FeNi₂Pd₉ [P4/mmm] was studied in ML-r2SCAN, where its plasma frequency equals 5.5 eV.

BaRu3GeB [Cmcm] was studied in ML-r2SCAN, where its plasma frequency equals 3.1 eV.

La₃Pd₈Ag [R3m] was studied in ML-r2SCAN, where its plasma frequency equals 2.5 eV.

Y3GaAg2SbSe5 [I-42m] was studied in ML-r2SCAN, where its plasma frequency equals 3.3 eV.

Within ML-r2SCAN, Zr7Ti3Ga3Co2Rh [P2/m] is found to have a plasma frequency of 2.1 eV.

Hf₂TaC₂ [C2/c] was studied in ML-r2SCAN, where its plasma frequency equals 3.8 eV.

La₃Cu₂Zn [Cmmm] was studied in ML-r2SCAN, where its plasma frequency equals 4.3 eV.

Within ML-r2SCAN, CuAu₅Bi₄ [I4] is found to have a plasma frequency of 5.6 eV.